Machine-learning estimates, not calculations

{"compound": "Fm-3m TaC(100) on Pnma CaZrO3(100)", "method": "surrogate r2SCAN+rVV10", "remark": "this method failed a lab check: work of separation", "work of separation [J/m²]": 1.83}
{"compound": "Bi(0001) on MoN(10−10) (δ-MoN structure)", "method": "surrogate r2SCAN+rVV10", "remark": "this method has passed no lab check, and failed one on pairs that react", "work of separation [J/m²]": 0.75}
{"compound": "Pm-3m MgAu(100) on Pmc21 AlInN2(110) [wurtzite (10-10)]", "method": "surrogate r2SCAN+rVV10", "remark": "this method failed a lab check: work of separation", "work of separation [J/m²]": 1.99}
{"compound": "Mo₃Ga (110) [Pm-3n] covered by TaSe₃ (001) [P2₁/m]", "method": "surrogate r2SCAN+rVV10", "work of separation [J/m²]": 2.55}
{"compound": "Pm-3m MgPd(100) on I4/mcm W2B(101)", "method": "surrogate r2SCAN+rVV10", "work of separation [J/m²]": 3.91}
{"compound": "Li (110) [Im-3m] covered by W₂C (010) [Pbcn]", "method": "surrogate r2SCAN+rVV10", "work of separation [J/m²]": 2.84}
{"compound": "SrMg₂N₂ (10-11) [P-3m1] covered by SrF₂ (111) [Fm-3m]", "method": "surrogate r2SCAN+rVV10", "work of separation [J/m²]": 0.39}
{"compound": "In₆WO₁₂ (0001) [R-3] covered by Ta₂N (0001) [P-31m]", "method": "surrogate r2SCAN+rVV10", "remark": "this method failed a lab check: work of separation", "work of separation [J/m²]": 3.53}
{"compound": "GaN (110) [F-43m] covered by CaSnO₃ (001) [Pnma]", "method": "surrogate r2SCAN+rVV10", "work of separation [J/m²]": 2.09}
{"compound": "Nd₂O₂Se (0001) [P-3m1] covered by FeCo (110) [Pm-3m]", "method": "surrogate r2SCAN+rVV10", "remark": "this method failed a lab check: work of separation", "work of separation [J/m²]": 1.46}
{"compound": "Ca₃BiN (100) [Pm-3m] covered by BaBr₂ (100) [Pnma]", "method": "surrogate r2SCAN+rVV10", "work of separation [J/m²]": 0.87}
{"compound": "SrHg (110) [Pm-3m] covered by Nb₂GaC (10-10) [P6₃/mmc]", "method": "surrogate r2SCAN+rVV10", "work of separation [J/m²]": 1.5}
{"compound": "GdNbO₄ (010) [C2/c] covered by Ir₂Si (010) [Pnma]", "method": "surrogate r2SCAN+rVV10", "remark": "this method failed a lab check: work of separation", "work of separation [J/m²]": 1.11}
{"compound": "CsS (011) [Immm] covered by CaPtF₆ (01-12) [R-3]", "method": "surrogate r2SCAN+rVV10", "work of separation [J/m²]": 0.66}
{"compound": "P63/mmc MnBi(10-10) on P63/mmc Zr(10-11)", "method": "surrogate r2SCAN+rVV10", "work of separation [J/m²]": 2.44}
{"compound": "BaWO₄ (101) [I4₁/a] covered by YH₂ (110) [Fm-3m]", "method": "surrogate r2SCAN+rVV10", "remark": "this method failed a lab check: work of separation", "work of separation [J/m²]": 1.12}
{"compound": "Cu (111) [Fm-3m] covered by NbIr (101) [P4/mmm]", "method": "surrogate r2SCAN+rVV10", "work of separation [J/m²]": 3.61}
{"compound": "CsBr (110) [Pm-3m] covered by AcH₂ (110) [Fm-3m]", "method": "surrogate r2SCAN+rVV10", "remark": "this method failed a lab check: work of separation", "work of separation [J/m²]": 0.68}
{"compound": "Pt₃Ge₂ (100) [Pnma] covered by HoTl (110) [Pm-3m]", "method": "surrogate r2SCAN+rVV10", "work of separation [J/m²]": 3.31}
{"compound": "P63/mmc Zr(0001) on F-43m AlSb(100)", "method": "surrogate r2SCAN+rVV10", "remark": "this method failed a lab check: work of separation", "work of separation [J/m²]": 2.47}
{"compound": "SnF₃ (100) [Fm-3m] covered by MoSi₂ (001) [I4/mmm]", "method": "surrogate r2SCAN+rVV10", "remark": "this method failed a lab check: work of separation", "work of separation [J/m²]": 1}
{"compound": "Ni₃Se₂ (10-11) [R32] covered by TaB₂ (10-11) [P6/mmm]", "method": "surrogate r2SCAN+rVV10", "work of separation [J/m²]": 1.81}
{"compound": "HfSiS (001) [P4/nmm] covered by TiW (110) [Fd-3m] [bcc (110)]", "method": "surrogate r2SCAN+rVV10", "work of separation [J/m²]": 2.55}
{"compound": "P63/mmc Hf2S(0001) on R-3m Bi(01-12)", "method": "surrogate r2SCAN+rVV10", "work of separation [J/m²]": 2.59}
{"compound": "Ti₅Si₃ (0001) [P6₃/mcm] covered by As (0001) [R-3m]", "method": "surrogate r2SCAN+rVV10", "work of separation [J/m²]": 2.3}
{"compound": "CdTe (111)B [F-43m] covered by PdSb₂ (111) [Pa-3]", "method": "surrogate r2SCAN+rVV10", "remark": "this method failed a lab check: work of separation", "work of separation [J/m²]": 1.42}
{"compound": "SrHg (110) [Pm-3m] covered by CoGe₂ (110) [Cmce]", "method": "surrogate r2SCAN+rVV10", "work of separation [J/m²]": 1.96}
{"compound": "Li₃NbO₄ (110) [I-43m] covered by Ta₂Se (001) [P4/nmm]", "method": "surrogate r2SCAN+rVV10", "remark": "this method failed a lab check: work of separation", "work of separation [J/m²]": 0.33}
{"compound": "K₃Sb (0001) [P6₃/mmc] covered by YPt₃ (110) [Pm-3m]", "method": "surrogate r2SCAN+rVV10", "remark": "this method failed a lab check: work of separation", "work of separation [J/m²]": 1.46}
{"compound": "Rh (111)/BeO (10−10)", "method": "surrogate r2SCAN+rVV10", "remark": "this method failed a lab check: a work of adhesion's change between two substrates", "work of separation [J/m²]": 0.95}
{"compound": "BaMoO₃ (100) [Pm-3m] covered by Zr₃AlN (001) [Cmcm]", "method": "surrogate r2SCAN+rVV10", "work of separation [J/m²]": 3.27}
{"compound": "P63/mmc Ti3Al(10-10) on Immm V3B4(001)", "method": "surrogate r2SCAN+rVV10", "work of separation [J/m²]": 5.04}